Formula & Space group & System & Method & Result \\
\hline
Sc14Al7Co7Si2Pt & C222 & (101) surface & ML-RPBE & *OOH adsorption energy ΔE from RPBE 1.72 eV \\
VZr2Au4Sb4 & I-42m & (101) surface & an ML model of the study of adsorption in HSE06 (starting from r²SCAN's structures) & adsorption energy E$_{ads}$ of H at the HSE06 level -0.41 eV \\
(112) TiAl$_{2}$Ga surface & I4/mmm & - & ML-RPBE & H adsorption energy (RPBE) -0.25 eV \\
(10$\bar{1}$3) MoFeP$_{2}$ surface & P6$_{3}$/mmc & - & ML-RPBE & O adsorption energy (RPBE) -0.43 eV \\
(10$\bar{1}$) Cr$_{6}$Fe$_{6}$Co$_{3}$GeB$_{8}$ surface & Cm & - & ML-r2SCAN meta-GGA & r2SCAN-calculated sulfur adsorption energy ΔE_S -2.47 eV \\
Mg2In4As2Se3S8 & Cc & (33-1) surface & ML-RPBE & N adsorption energy (RPBE) 1.53 eV \\
SrCa2Mg3 & P4/mmm & (104) surface & ML-BEEF-vdW, on RPBE's structures & H adsorption energy (BEEF-vdW) -0.54 eV \\
(01$\bar{1}$7) Cr$_{3}$C$_{2}$ surface & P$\bar{3}$m1 & - & ML-RPBE & *CH$_{3}$ adsorption energy ΔE from RPBE 0.40 eV \\
Cr5Si3 & I4/mcm & (110) surface & an ML model of the study of adsorption in HSE06+D4 (starting from r²SCAN's structures) & sulfur adsorption energy E$_{ads}$ at the HSE06-D4 level -2.35 eV \\
LaO3Si2 & P63/mmc & (11-20) surface & an ML model of the study of adsorption in HSE06+D4 (starting from r²SCAN's structures) & ΔE$_{ads}$(CO) at the HSE06-D4 level -0.95 eV \\
LiSnO(AsO4) & C2/c & (11-1) surface & an ML model of the study of adsorption in HSE06 (starting from r²SCAN's structures) & adsorption energy E$_{ads}$ of S at the HSE06 level 0.70 eV \\
(0001) Mn$_{6}$Ta surface & R$\bar{3}$m & - & ML-RPBE & O adsorption energy (RPBE) -1.35 eV \\
(0001) Sc$_{3}$Ti$_{4}$Ga$_{3}$SnAu$_{4}$ surface & P$\bar{6}$ & - & ML-r2SCAN meta-GGA & adsorption energy of H$_{2}$O calculated with the r²SCAN functional -1.14 eV \\
(001) YPt$_{2}$Ga$_{2}$ surface & P4/nmm & - & ML-RPBE & *OH adsorption energy ΔE from RPBE -1.25 eV \\
(001) Sr$_{3}$Au$_{4}$Ga$_{7}$ surface & Immm & - & ML-RPBE & Cl adsorption energy (RPBE) -1.89 eV \\
LaP & Fm-3m & (110) surface & an ML model of the study of adsorption in HSE06+D4 (starting from r²SCAN's structures) & hydrogen adsorption energy E$_{ads}$ at the HSE06-D4 level -0.09 eV \\
(100) CaNi$_{2}$Si$_{3}$ surface & Cmcm & - & ML-BEEF-vdW, on RPBE's structures & CO adsorption energy (BEEF-vdW) -1.14 eV \\
(103) ZrWN$_{2}$ surface & P4/mmm & - & ML-BEEF-vdW, on RPBE's structures & H adsorption energy (BEEF-vdW) -0.49 eV \\
(100) Zr$_{2}$Ga$_{4}$Ag$_{3}$Pd$_{8}$Rh$_{3}$ surface & P2/m & - & ML-RPBE & N adsorption energy (RPBE) 1.18 eV \\
Mg5Ta2Al2Ga3 & Ibam & (101) surface & ML-RPBE & O adsorption energy (RPBE) -2.01 eV \\
(10$\bar{1}$10) Hf$_{4}$TaC$_{5}$ surface & R$\bar{3}$m & - & ML-r2SCAN meta-GGA & adsorption energy of H$_{2}$O calculated with the r²SCAN functional -0.70 eV \\
(11$\bar{2}$1) CoRhPd$_{2}$ surface & P$\bar{6}$m2 & - & ML-r2SCAN meta-GGA & r2SCAN-calculated sulfur adsorption energy ΔE_S -2.09 eV \\
Mn2Al5Fe2Co3Ge4 & P-3m1 & (0001) surface & an ML model of the study of adsorption in HSE06+D4 (starting from r²SCAN's structures) & hydrogen adsorption energy E$_{ads}$ at the HSE06-D4 level -0.37 eV \\
(0001) S$_{4}$CaSnC$_{2}$ surface & P$\bar{6}$m2 & - & ML-r2SCAN meta-GGA & r2SCAN-calculated fluorine adsorption energy ΔE_F 0.19 eV \\
(101) Hf$_{5}$Si$_{3}$ surface & I4/mcm & - & ML-RPBE & O adsorption energy (RPBE) -3.16 eV \\
(001) ZrMoBa surface & P4/nmm & - & an ML model of the study of adsorption in HSE06 (starting from r²SCAN+rVV10's structures) & adsorption energy E$_{ads}$ of S at the HSE06 level -2.69 eV \\
(001) LuSI surface & Pmmn & - & ML-RPBE & *CO adsorption energy ΔE from RPBE 0.02 eV \\
(001) RbAu$_{2}$As surface & Cmcm & - & ML-RPBE & O adsorption energy (RPBE) 1.33 eV \\
Sr2Hf2Fe3As5 & I4/mmm & (105) surface & ML-r2SCAN meta-GGA & adsorption energy of OH calculated with the r²SCAN functional -2.00 eV \\
(001) CaAuZnGe$_{2}$ surface & I$\bar{4}$m2 & - & ML-r2SCAN meta-GGA & r2SCAN-calculated hydrogen adsorption energy ΔE_H -0.14 eV \\
(100) BiRhS surface & P2$_{1}$3 & - & ML-RPBE & N adsorption energy (RPBE) 1.71 eV \\
Mg4Ga12Co5Ag6 & Immm & (105) surface & ML-RPBE & *CO adsorption energy ΔE from RPBE -1.40 eV \\